These calculated values have been blurred a little, so none is exact.

Q: What is the approximate DFT (r2SCAN) 3D migration barrier for Mo migration by the interstitial mechanism in AlAs (F-43m, zinc-blende, charge 0) (remark: At the highest saddle the closed shell isn't the lowest electronic state; If the spin changes on the way, to 4 unpaired electrons, the barrier in r2SCAN could be as low as 2.25 eV; If the spin changes on the way, to 4 unpaired electrons, the barrier in HSE06 could be as low as 2.22 eV; If the spin changes on the way, to 2 unpaired electrons, the barrier in r2SCAN in the smaller cell could be as low as 2.72 eV)? A: about 2.97 eV.
Applied to In migration by the interstitial mechanism in YOF (R-3m, rhombohedral, charge +1), approximate hybrid DFT (HSE06) gives the (0 0 1) in-plane migration barrier as about 1.16 eV.
Using approximate hybrid DFT (HSE06), we find that the 3D migration barrier for the Al–vacancy pair moving on the Si sublattice in Si (silicon) (Fd-3m, diamond-cubic, 1- charge state) (remark: In r2SCAN, at the lowest form, the triplet lies only +0.06 eV from the closed shell before it relaxes, and it has a path only in the smaller cell) is 2.23 eV.
For Fe hopping between interstitial positions in BeO (beryllium oxide) (P63mc, wurtzite, neutral charge state, unpaired electrons: 2), approximate hybrid DFT (HSE06) gives the (0 0 1) in-plane migration barrier as 0.84 eV.
We consider Cu migration by the interstitial mechanism in AlAs (F-43m, zinc-blende, charge +1), for which the approximate DFT (r2SCAN) 3D migration barrier is about 0.24 eV.
The approximate hybrid DFT (HSE06) functional places the 3D migration barrier for N hopping between interstitial positions in ZnS (zinc sulfide) (F-43m, zinc-blende, 1- charge state) at about 1.1 eV.
The short answer is that the approximate hybrid DFT (HSE06) 3D migration barrier for H hopping between interstitial positions in ZnS (zinc sulfide) (F-43m, zinc-blende, 1- charge state) is 1.01 eV.
Our approximate hybrid DFT (HSE06) estimate of the (0 0 1) in-plane migration barrier for Na hopping between interstitial positions in SnO (tin monoxide) (P4/nmm, tetragonal, 1+ charge state) is about 0.4 eV.
Approximate DFT (r2SCAN) predicts the 3D migration barrier for the Bi–vacancy pair moving on the Ge sublattice in Ge (germanium) (Fd-3m, diamond-cubic, 2- charge state, unpaired electrons: 1) (remark: At the lowest form or the saddle a carrier is only weakly bound, and spreads over much of the supercell; The program warned of excitonic_instability at the lowest form or on the highest hop, so an electronic state may not be the lowest) to be 1.2 eV.
Going by approximate DFT (r2SCAN), the 3D migration barrier for H hopping between interstitial positions in Sc2O3 (scandium oxide) (Ia-3, bixbyite, 1- charge state) should be about 1.59 eV.
The value we adopt for the approximate hybrid DFT (HSE06) migration barrier along [0 0 1] of the Ge–vacancy pair moving on the Ti sublattice in TiO2 (titanium dioxide) (P42/mnm, rutile, 4- charge state) is about 2.03 eV.
For Be migration by the vacancy mechanism in YOF (R-3m, rhombohedral, on Y's site, paired with a vacancy of Y, charge -4) (remark: The guest and the vacancy have formal charges of one sign, so they may repel, and be kept together only by the definition; The lowest form's or the saddle's largest moves, in the smaller cell and then in HSE06, add up to over 0.8 Å, so HSE06's value is less sure), the approximate DFT (r2SCAN) (0 0 1) in-plane migration barrier is about 2.46 eV.
Approximate DFT (r2SCAN) predicts the (0 0 1) in-plane migration barrier for He migration by the interstitial mechanism in BN (P63/mmc, hexagonal, charge 0) to be 0.0 eV.
In the approximate hybrid DFT (HSE06) description of S migration by the interstitial mechanism in AlAs (F-43m, zinc-blende, charge 0), the 3D migration barrier is 0.80 eV.
If approximate DFT (r2SCAN) is used for the Pd–vacancy pair moving on the Zr sublattice in ZrN (zirconium nitride) (Fm-3m, rock-salt), the resulting 3D migration barrier is about 2.51 eV.
Result for H hopping between interstitial positions in GeO2 (germanium dioxide) (P42/mnm, rutile, 1+ charge state), approximate DFT (r2SCAN) level, migration barrier along [0 0 1]: about 0.88 eV.
The entry for H migration by the interstitial mechanism in CdTe (F-43m, zinc-blende, charge -1) records the approximate DFT (r2SCAN) 3D migration barrier as 0.8 eV.
